At the ML-HSE06 hybrid DFT level, Sr<sub>3</sub>Cr<sub>2</sub>MoO<sub>9</sub> (P6<sub>3</sub>/mmc) shows an electronic permittivity of 5.2.
According to ML-r²SCAN with HSE06 band edges, the RhBi<sub>2</sub>/β-Ga<sub>2</sub>O<sub>3</sub> (001) interface (remark: this method failed a lab check) has an electron barrier of 0.8 eV.
According to ML-r²SCAN+rVV10 with HSE06 band edges, Pm-3m KTaO3(110) on F-43m CdS(110), fit 2 has a valence offset (film less substrate) of -1.6 eV.
At the ML-r²SCAN+U level, the (311) surface of Pb2TiO6 (C2/c) shows a surface energy of 0.8 J/m2.
At the ML-r²SCAN+rVV10 with HSE06 band edges level, β-BaO<sub>2</sub>H<sub>2</sub> (001) contacted by β-WP<sub>2</sub> (010) (remark: this method failed a lab check) shows an electron barrier of 4.0 eV.
According to an ML model of a learned potential, amorphous Ti51Al49 oxide has a density of 3.8 g/cm³.
At the ML-rev-vdW-DF2 level, KRbGa<sub>2</sub>O<sub>4</sub> (Pmm2) shows an estimated band gap of 2.9 eV.
At the ML-r2SCAN meta-GGA level, Al at infinite dilution in body-centered cubic gallium (Im-3m) shows a heat of solution from its element of 0.2 eV.
According to ML-HSE06+SOC, the junction between Cd<sub>0.25</sub>Mg<sub>0.75</sub>S<sub>0.0625</sub>Te<sub>0.9375</sub> and Hg<sub>0.3125</sub>Mg<sub>0.6875</sub>Te, strained to MgSe<sub>0.1875</sub>Te<sub>0.8125</sub> (110) (remark: this method failed a lab check) has a hole barrier from the first layer into the second of -0.3 eV.
According to ML-r2SCAN meta-GGA, La<sub>6</sub>Bi<sub>3</sub>AsTe<sub>2</sub> (1 1 -1) (C2/m) has a surface energy of 0.7 J/m2.
According to ML-r2SCAN meta-GGA, Rh7Ir2 (P-3m1) has a plasma frequency of 8.7 eV.
According to ML-r2SCAN meta-GGA, Sc<sub>4</sub>MgIr<sub>5</sub> (P4/mmm) has a plasma frequency of 5.3 eV.
According to ML-r2SCAN meta-GGA, Dy6AuAg2 (Amm2) has an energy of formation of -0.3 eV/atom.
According to ML-r²SCAN+rVV10, amorphous C35Si30H35 at 2.249 g/cm³ (remark: a learned potential made the glass) has a formation energy of 0.0 eV/atom.
According to ML-r2SCAN meta-GGA, Cu<sub>2</sub>MnI<sub>4</sub> (P-42m) (remark: without LO-TO splitting) has a top optical phonon of 191 cm-1.
At the ML-r2SCAN meta-GGA level, non-crystalline CoAlAu (atomic ratio Co:Al:Au = 80:16:4) (remark: a learned potential made the glass) shows a formation energy of 0.0 eV/atom.